Machine-learning estimates, not calculations

Within ML-estimated r²SCAN+rVV10, Cu(001) on LiCl(001) (remark: this method failed a lab check: a work of adhesion's change between two substrates) is found to have a reversible work per unit area to separate the interface into two free surfaces of 0.41 J/m².
Within ML-estimated r²SCAN+rVV10, NbGe₂(0001) [P6₂22] grown on Li(100) [Im3̄m] is found to have a work per unit area to separate the interface into two free surfaces of 1.75 J/m².
Within ML-estimated r²SCAN+rVV10, Fm-3m Ca(100) on Fm-3m Al(111) is found to have a work per unit area to separate the interface into two free surfaces of 1.46 J/m².
AgGaTe₂(110) [I4̄2d] grown on TlBiS₂(101̄4) [R3̄m] was studied in ML-estimated r²SCAN+rVV10, where its work per unit area to separate the interface into two free surfaces equals 0.52 J/m².
Within ML-estimated r²SCAN+rVV10, OsP₂(010) [Pnnm] grown on SiO₂(101) [I4̄2d] is found to have a work per unit area to separate the interface into two free surfaces of 1.91 J/m².
Within ML-estimated r²SCAN+rVV10, P63/mmc Ta2AlC(0001) on R-3m AgInO2(01-12) (remark: this method failed a lab check: work of separation) is found to have a work per unit area to separate the interface into two free surfaces of 3.19 J/m².
MgAl₂O₄(111) [Fd3̄m] grown on AlGaN₂(100) [Pmc2₁] [wurtzite (11-20)] was studied in ML-estimated r²SCAN+rVV10, where its work per unit area to separate the interface into two free surfaces equals 2.19 J/m².
BaCu₂O₂(100) [I4₁/amd] grown on ScAl₃N₄(010) [Cm] [wurtzite (11-20)] was studied in ML-estimated r²SCAN+rVV10, where its work per unit area to separate the interface into two free surfaces equals 2.05 J/m².
R3c BiAlO3(11-20) on Fm-3m K2Se(110) was studied in ML-estimated r²SCAN+rVV10, where its work per unit area to separate the interface into two free surfaces equals 1 J/m².
Cu(111) [Fm3̄m] grown on HfMo₂(100) [Fd3̄m] was studied in ML-estimated r²SCAN+rVV10, where its work per unit area to separate the interface into two free surfaces equals 3.6 J/m².
Within ML-estimated r²SCAN+rVV10, WC(101̄1) [P6̄m2] grown on Ti₂AlN(0001) [P6₃/mmc] is found to have a work per unit area to separate the interface into two free surfaces of 5.02 J/m².
Within ML-estimated r²SCAN+rVV10, I4/mmm In(001) on I41md TaP(101) is found to have a work per unit area to separate the interface into two free surfaces of 1.94 J/m².
Fm-3m TiC(100) on I4/mmm MoSi2(110) was studied in ML-estimated r²SCAN+rVV10, where its work per unit area to separate the interface into two free surfaces equals 2.84 J/m².
Cr₃C₂(001) [Pnma] grown on LaMg₂(111) [Fd3̄m] was studied in ML-estimated r²SCAN+rVV10, where its work per unit area to separate the interface into two free surfaces equals 2.96 J/m².
Within ML-estimated r²SCAN+rVV10, Dy(101̄1) [P6₃/mmc] grown on MgAg(110) [Pm3̄m] is found to have a work per unit area to separate the interface into two free surfaces of 1.94 J/m².
Within ML-estimated r²SCAN+rVV10, Co(100) [Fm3̄m] grown on SiO₂(100) [I4̄2d] (remark: this method failed a lab check: work of separation) is found to have a work per unit area to separate the interface into two free surfaces of 1.95 J/m².
TiC(100) [Fm3̄m] grown on ZnSnSb₂(110) [I4̄2d] was studied in ML-estimated r²SCAN+rVV10 (remark: this method failed a lab check: work of separation), where its work per unit area to separate the interface into two free surfaces equals 1.1 J/m².
Ir(001) on PbF2(110) (fluorite structure) was studied in ML-estimated r²SCAN+rVV10 (remark: this method failed a lab check: a work of adhesion's change between two substrates), where its reversible work per unit area to separate the interface into two free surfaces equals 0.83 J/m².
Within ML-estimated r²SCAN+rVV10, Ni(111) on LiGaO₂(100) (remark: this method failed a lab check: a work of adhesion's change between two substrates) is found to have a reversible work per unit area to separate the interface into two free surfaces of 1.97 J/m².
Ca₄Bi₂O(001) [I4/mmm] grown on K₂PtCl₄(001) [P4/mmm] was studied in ML-estimated r²SCAN+rVV10, where its work per unit area to separate the interface into two free surfaces equals 0.36 J/m².
Within ML-estimated r²SCAN+rVV10, Mo₂C(101) [Pbcn] grown on MgCl₂(0001) [P3̄m1] (remark: this method failed a lab check: work of separation) is found to have a work per unit area to separate the interface into two free surfaces of 0.47 J/m².
Within ML-estimated r²SCAN+rVV10, HfS₃(001) [P2₁/m] grown on WO₃(001) [P4/nmm] is found to have a work per unit area to separate the interface into two free surfaces of 0.2 J/m².
SrZrO₃(101) [Pnma] grown on Cu₃TaSe₄(100) [P4̄3m] was studied in ML-estimated r²SCAN+rVV10, where its work per unit area to separate the interface into two free surfaces equals 1.07 J/m².
Within ML-estimated r²SCAN+rVV10, C2/m Sr2Ru3O10(10-1) on I-42m Cu2CdSnS4(001) (remark: this method failed a lab check: work of separation) is found to have a work per unit area to separate the interface into two free surfaces of 0.79 J/m².
TiO₂(101) [I4₁/amd] grown on PbSb₂O₆(101̄1) [P3̄1m] was studied in ML-estimated r²SCAN+rVV10, where its work per unit area to separate the interface into two free surfaces equals 1.12 J/m².
MoN(112̄0) [P6₃mc] grown on PtSe₂(0001) [P3̄m1] was studied in ML-estimated r²SCAN+rVV10, where its work per unit area to separate the interface into two free surfaces equals 1.31 J/m².
Ag(110) [Fm3̄m] grown on SnSe(100) [Pnma] was studied in ML-estimated r²SCAN+rVV10 (remark: this method failed a lab check: work of separation), where its work per unit area to separate the interface into two free surfaces equals 0.95 J/m².
I4/mmm In(110) on R-3m BaGeF6(11-20) was studied in ML-estimated r²SCAN+rVV10 (remark: this method failed a lab check: work of separation), where its work per unit area to separate the interface into two free surfaces equals 0.28 J/m².
Within ML-estimated r²SCAN+rVV10, Tm(101̄0) [P6₃/mmc] grown on TiO₂(101) [I4₁/amd] (remark: this method failed a lab check: work of separation) is found to have a work per unit area to separate the interface into two free surfaces of 3.07 J/m².
Within ML-estimated r²SCAN+rVV10, Ir(100) [Fm3̄m] grown on YSi₂(103) [I4₁/amd] is found to have a work per unit area to separate the interface into two free surfaces of 5.42 J/m².
Ta₃B₂(111) [P4/mbm] grown on Co₂Si(101) [Pnma] was studied in ML-estimated r²SCAN+rVV10, where its work per unit area to separate the interface into two free surfaces equals 5.44 J/m².
CoSi(111) [P2₁3] grown on BP(111)B [F4̄3m] was studied in ML-estimated r²SCAN+rVV10 (remark: this method failed a lab check: work of separation), where its work per unit area to separate the interface into two free surfaces equals 3.32 J/m².